Learned estimates of DFT results for real and hypothetical materials (not simulated directly).

We ran ML-r²SCAN on Ca2BiF [P4/nmm] and found that its elastic constant C66 is 38.4 GPa.

When Sn2Sc3La [C2/m, No. 12] is calculated with ML-r²SCAN, the elastic constant C66 is 48.2 GPa.

When Sn3MgBa2 [Cm, No. 8] is calculated with ML-r²SCAN, the elastic constant C66 is 25.8 GPa.

When C4H14CdBr4N2 [P21/c] is calculated with ML-r2SCAN+rVV10, the elastic constant C66 is 7.8 GPa.

We ran ML-r²SCAN on Zr4RhAg [P4/mmm] and found that its elastic constant C66 is 41.6 GPa.

We ran ML-r2SCAN+U on HfMnTlF7 [Cmcm, No. 63] and found that its elastic constant C66 is 18.7 GPa.

When Pd8Sr [I4/mmm, No. 139] is calculated with ML-r²SCAN, the elastic constant C66 is 20.8 GPa.

When Cu3O6Se [Cmcm, No. 63] is calculated with ML-r2SCAN+U, the elastic constant C66 is 24.0 GPa.